Nb2VNi6Ag2AuS12 in P1 by ML-r2SCAN+rVV10 => bulk modulus K 60 GPa
NiFeSb4O8 in P-4b2 by ML-r2SCAN+U => bulk modulus K 63 GPa
GdB₂N₂ in P4/mbm by ML-r2SCAN meta-GGA => bulk modulus K 195 GPa
Ti₂SiC in R3̄m by ML-r2SCAN meta-GGA => bulk modulus K 172 GPa